A machine-learned model estimated all of the following values to approximate the stated functional; they are not calculations or measurements. Some random noise has been added.

ML-predicted DFT-HSE06 puts the E_bind (neutral pair from neutral constituents, isolated defects minus complex) for a complex of a strontium atom occupying an indium lattice site and an interstitial titanium atom in ZB InP at 2.06 eV.
The ML-predicted DFT-HSE06 value of the association energy (positive = bound) for neutral pair from neutral constituents for the Ti_i-Mg_Ge associate in quartz-type GeO2 is 7.2 eV.
According to ML-predicted DFT-HSE06, the binding energy Eb (energy released on pairing) for neutral defects for Bi on Si's site next to Y on Si's site in diamond cubic Si (Fd-3m) equals 2.1 eV.
As for interstitial Ru at an interface site in the YPt3 (relaxed from COD 1537937)/Ge (001) stack (remark: an idealized interface), the segregation energy (best interface site versus semiconductor bulk, negative values favour pile-up) with ML-predicted DFT-r2SCAN comes out at -1.51 eV.
Entry for a complex of substitutional As and substitutional Y (AsGe–YGe) in diamond-cubic Ge (Fd-3m, no. 227): ML-predicted DFT-HSE06 binding energy of the complex (neutral pair from neutral constituents, positive means attraction) = 1.7 eV.
For a system consisting of one Zn atom in place of a host Te atom and a single C adatom on neighbouring sites in ML MoTe2, the ML-predicted DFT-HSE06 pair binding energy (energy of the isolated neutral defects minus that of the neutral pair) is 1.22 eV.
For reference, the ML-predicted DFT-HSE06 binding energy E<sub>b</sub> (positive = bound) for neutral pair from neutral constituents for the In-vacancy pair (In<sub>Zr</sub>–V<sub>O</sub>) in ordered Hf<sub>0.5</sub>Zr<sub>0.5</sub>O<sub>2</sub> (Pc, #7, an ordered alloy) is 4.23 eV.
With ML-predicted DFT-HSE06, the binding energy (positive if they attract) (between neutral defects) for a pair made of a substitutional P atom and a substitutional Al atom in α-germanium is 1.4 eV.
When a nearest-neighbor Te_{O}–H_{i} pair in alpha-quartz silicon dioxide (P3_221, no. 154) is treated with ML-predicted DFT-HSE06, the association energy (energy cost of separating the pair) for neutral pair from neutral constituents is about -0.4 eV.
